Estimates for ideal, clean interfaces

compound & functional & remark & result \\
\hline
BiTi8O7(010) on LaCuOSe(102) & ML-estimated r2SCAN+rVV10 & this method failed a lab check: work of separation & work of separation (WoS) 1.09 J/m2 \\
rock salt-type NbC(001)/Al(111) interface & ML-estimated r2SCAN+rVV10 & this method has passed no lab check, and failed one on pairs that react & interfacial cleavage energy 1.75 J/m2 \\
AlP(111)A on Ga2Te5(100) & ML-estimated r2SCAN+rVV10 & - & work of separation (WoS) 0.87 J/m2 \\
Ta(110) on BiO2(100) & ML-estimated r2SCAN+rVV10 & this method failed a lab check: work of separation & work of separation (WoS) 5.04 J/m2 \\
P-3m1 NiTe2(0001) on Fd-3m PrPt2(100) & ML-estimated r2SCAN+rVV10 & - & work of separation (WoS) 1.78 J/m2 \\
Ti5Si3(10-11) on GeSe(100) & ML-estimated r2SCAN+rVV10 & this method failed a lab check: work of separation & work of separation (WoS) 2.38 J/m2 \\
Tc(0001) on TiO2(101) [P4_2/mnm] & ML-estimated r2SCAN+rVV10 & this method failed a lab check: work of separation & work of separation (WoS) 2.21 J/m2 \\
Pm-3n Nb3Pt(111) on P-3m1 SrMg2N2(0001) & ML-estimated r2SCAN+rVV10 & this method failed a lab check: work of separation & work of separation (WoS) 3.07 J/m2 \\
ScAl3(110) on Sb2Te3(0001) & ML-estimated r2SCAN+rVV10 & this method failed a lab check: work of separation & work of separation (WoS) 1.09 J/m2 \\
Ti2O(10-10) on TaP(001) & ML-estimated r2SCAN+rVV10 & - & work of separation (WoS) 4.79 J/m2 \\
ZrPtGe(100) on tetragonal ZrO2(100) & ML-estimated r2SCAN+rVV10 & this method failed a lab check: work of separation & work of separation (WoS) 2.71 J/m2 \\
triclinic HfZrO4(001) [baddeleyite (001)] on Bi2O2Te(101) & ML-estimated r2SCAN+rVV10 & - & work of separation (WoS) 1.23 J/m2 \\
Pa(110) on SrGa4(112) & ML-estimated r2SCAN+rVV10 & - & work of separation (WoS) 2.25 J/m2 \\
P63/mcm Nb5N6(0001) on C2/m Nb2Se(100) & ML-estimated r2SCAN+rVV10 & - & work of separation (WoS) 1.75 J/m2 \\
BaAg5(0001) on RhSi(111) & ML-estimated r2SCAN+rVV10 & - & work of separation (WoS) 2.3 J/m2 \\
Ce(001) on V-ended SrVO3(001) (cubic perovskite structure) & ML-estimated r2SCAN+rVV10 & this method has passed no lab check, and failed one on pairs that react & interfacial cleavage energy 3.12 J/m2 \\